Within ML-HSE06, amorphous germanium aluminum oxide (Ge0.84Al0.16O1.92) (remark: a learned potential made the glass) is found to have a predicted bandgap energy with band tails included of 4.7 eV.
amorphous Te-As-Si-Se (37 at.% As, 16 at.% Si and 5 at.% Se, balance Te) was studied in ML-r2SCAN+D3 (remark: a learned potential made the glass), where its predicted bandgap energy with band tails omitted equals 1.2 eV.
amorphous silicon aluminum lanthanum oxide (Al/(Si+Al+La) = 0.38, La/(Si+Al+La) = 0.16) was studied in ML-r²SCAN (remark: a learned potential made the glass), where its predicted bandgap energy with band tails included equals 4.3 eV.
Within ML-HSE06, amorphous Te-Ga-Ge (10 at.% Ga and 9 at.% Ge, balance Te) (remark: a learned potential made the glass) is found to have a predicted bandgap energy with band tails omitted of 1.2 eV.
amorphous Se-S-Si (15 at.% S and 14 at.% Si, balance Se) was studied in ML-HSE06 (remark: a learned potential made the glass), where its predicted bandgap energy with band tails omitted equals 2.5 eV.
Within ML-r²SCAN, amorphous TiGaON (22.8 at.% Ti, 16.5 at.% Ga, 41.3 at.% O and 19.4 at.% N) (remark: a learned potential made the glass) is found to have a predicted bandgap energy with band tails included of 2.2 eV.
amorphous aluminum silicon lanthanum oxide (Si/(Al+Si+La) = 0.4, La/(Al+Si+La) = 0.08) was studied in ML-HSE06 (remark: a learned potential made the glass), where its predicted bandgap energy with band tails included equals 5.6 eV.
Within ML-r2SCAN+D3, amorphous Se-Sb-As-Ge (31 at.% Sb, 16 at.% As and 9 at.% Ge, balance Se) (remark: a learned potential made the glass) is found to have a predicted bandgap energy with band tails omitted of 1.3 eV.
Within ML-HSE06, amorphous Se-Si-Te-Ga (16 at.% Si, 14 at.% Te and 5 at.% Ga, balance Se) (remark: a learned potential made the glass) is found to have a predicted bandgap energy with band tails omitted of 2.0 eV.
amorphous Ga-Sb-Si-Te (30 at.% Sb, 23 at.% Si and 10 at.% Te, balance Ga) was studied in ML-HSE06 (remark: a learned potential made the glass), where its predicted bandgap energy with band tails omitted equals 1.6 eV.
amorphous aluminum silicon yttrium oxide (Si/(Al+Si+Y) = 0.16, Y/(Al+Si+Y) = 0.13) was studied in ML-r²SCAN (remark: a learned potential made the glass), where its predicted bandgap energy with band tails included equals 4.3 eV.
amorphous As25Ga7Se17S51 was studied in ML-r2SCAN+D3 (remark: a learned potential made the glass), where its predicted bandgap energy with band tails omitted equals 1.8 eV.